- Sc₂O₃ (scandium sesquioxide) [#206], V_O center: ML-r2SCAN with HSE06 band edges (remark: further charges may be stable) (−/0) charge transition level above the VBM 5.3 eV
- Cu2CdGeSe2S2 [Fmm2], Mg on Cd's site: ML-HSE06 (remark: further charges may be stable) (−/0) charge transition level above the VBM 1.7 eV
- VAsO4 [Pnma], As vacancy: ML-r2SCAN with HSE06 band edges (remark: further charges may be stable) (−/0) charge transition level above the VBM 1.6 eV
- Ge₃Sb₄Te₇SeS [#4], V_Se center: ML-r2SCAN+rVV10 with HSE06 band edges (remark: further charges may be stable) (−/0) charge transition level above the VBM 0.3 eV
- SiO₂ (silicon(IV) oxide) [#154], Pd_Si center: ML-r²SCAN (remark: further charges may be stable) (−/0) charge transition level above the VBM 3.5 eV
- C₄H₉NO₂S [#2], V_O center: ML-DD-RSH-CAM (remark: further charges may be stable) (−/0) charge transition level above the VBM 6.3 eV
- Ac₂TiO₅ [#62], O_Ti center: ML-r2SCAN with HSE06 band edges (remark: further charges may be stable) (−/0) charge transition level above the VBM 1.9 eV
- Sr₂RhTaO₆ [#87], Zr_Ta center: ML-r2SCAN with HSE06 band edges (remark: further charges may be stable) (−/0) charge transition level above the VBM 0.5 eV